Task: estimate the ML-r2SCAN+rVV10 with HSE06 band edges result for the interface between Al(111) and Ti-terminated PbTiO3(100) (tetragonal perovskite type).
Answer: electron barrier height 0.43 eV

Q: What does ML-r2SCAN+rVV10 with HSE06 band edges give for In(101) on Na2O(111) (antifluorite structure)?
A: The electron barrier height is 1.45 eV.

Q: What does ML-r2SCAN+rVV10 with HSE06 band edges give for Ru(0001) on SrO(001) (rock salt structure)?
A: The electron barrier height is 2.47 eV.

Task: estimate the ML-r2SCAN+rVV10 with HSE06 band edges result for the interface between Ba(110) and ZnF2(110) (rutile type).
Answer: electron barrier height 0.34 eV